Estimates, from a fitted model

Table. ML-estimated Debye θ [kelvin].
Lu0.83Er0.17MnSi is 342
Ni2O4Ti is 581
ScNbZr0.25Ti0.75N3 is 724
Co2Fe0.41Cr0.59Si is 495
O4PbSb2 is 197
SrAs2Ir2 (space group I4/mmm) is 201
Lu0.79Sc0.21MnSi (space group Pnma) is 360
Ag2SrI4 is 112
NdCu4Ag is 265
ZrP1.3S0.7 is 444
YTa2GeC is 334
Sb14Ir3 is 247
CoNiSiV is 391
ErPd2Se is 200
CaMg1.98Zn0.02As2 is 365
Ge10N11 is 497
NbReO0.94Se0.06 is 366
GePd3 is 297
Sr2B0.9Bi0.1Cu3O6.85 (space group Pmmm) is 392
K3S6SbZn2 is 224
Na2TiAg2S4 is 231
Ni2O7Os2 is 469
Si0.05Ge0.95O2 is 424
F6Te is 179
Sr9Ti3Cu3Rh3O19 is 395
NiS1.6Se0.4 is 383
As6Cu2Ni4Sr3 is 255
CuO4YbZn2 is 352
Dy6S11Ti is 303
Ca3(B3Ru4)2 is 414
Ta0.37Hf0.63 is 154
Nb2Pt is 319